Machine-learning estimates for real and hypothetical materials (not simulated directly):

AgSb2N2F3 in P4/mmm; ML-r²SCAN; elastic shear modulus 34.7 GPa
osmium diboride contact on zinc telluride (001); ML-r²SCAN; interface energy 1.87 J/m^2
Cu8As in R-3m; ML-r²SCAN; ΔEf 0.05 eV per atom
crystalline tungsten mononitride/amorphous hafnium silicate interface; ML-r²SCAN (remark: a learned potential made the glass); unrelaxed W_sep 1.38 J/m^2